Machine-learning estimates, not calculations

At the estimated r2SCAN+rVV10 level, Fm-3m Mg2Sn(111) on P21/c NdSe2(10-2) shows a work of separation W<sub>sep</sub> of 0.91 J/m2.
At the estimated r2SCAN+rVV10 level, P21/m MoTe2(001) on Fm-3m Na2Se(111) (remark: this method failed a lab check: work of separation) shows a work of separation W<sub>sep</sub> of 0.27 J/m2.
According to estimated r2SCAN+rVV10, P4/mbm Mo3B2(110) on Pm-3m Ni3Si(111) has a work of separation W<sub>sep</sub> of 5.28 J/m2.
According to estimated r2SCAN+rVV10, the Ni<sub>3</sub>Ge (110) (Pm-3m)/TaO<sub>2</sub> (100) (P4<sub>2</sub>/mnm) interface has a work of separation W<sub>sep</sub> of 2.11 J/m2.
According to estimated r2SCAN+rVV10, R3m GeTe(11-20) on Pnma SrZrO3(010) has a work of separation W<sub>sep</sub> of 0.67 J/m2.
At the estimated r2SCAN+rVV10 level, the CaZn<sub>2</sub>P<sub>2</sub> (0001) (P-3m1)/MgAl<sub>2</sub>C<sub>2</sub> (0001) (P-3m1) interface shows a work of separation W<sub>sep</sub> of 1 J/m2.
At the estimated r2SCAN+rVV10 level, the W (110) (Im-3m)/HfMo<sub>2</sub> (100) (Fd-3m) interface shows a work of separation W<sub>sep</sub> of 5.37 J/m2.
According to estimated r2SCAN+rVV10, the La (100) (Fm-3m)/C (110) (Fd-3m) interface (remark: this method failed a lab check: work of separation) has a work of separation W<sub>sep</sub> of 4.03 J/m2.
At the estimated r2SCAN+rVV10 level, the FeAl<sub>3</sub>Si<sub>2</sub> (001) (Pbcn)/TaC (100) (Fm-3m) interface shows a work of separation W<sub>sep</sub> of 2.49 J/m2.
At the estimated r2SCAN+rVV10 level, the TiSi<sub>2</sub> (010) (Cmcm)/Ca<sub>2</sub>Ge (001) (Pnma) interface (remark: this method failed a lab check: work of separation) shows a work of separation W<sub>sep</sub> of 1.6 J/m2.
At the estimated r2SCAN+rVV10 level, the CaS (100) (Fm-3m)/AgScO<sub>2</sub> (0001) (R-3m) interface shows a work of separation W<sub>sep</sub> of 1.27 J/m2.
According to estimated r2SCAN+rVV10, Al-terminated Ti<sub>2</sub>AlC (0001) with a Ce (001) overlayer (remark: this method has passed no lab check, and failed one on pairs that react) has a work of separation W<sub>sep</sub> of 2.43 J/m2.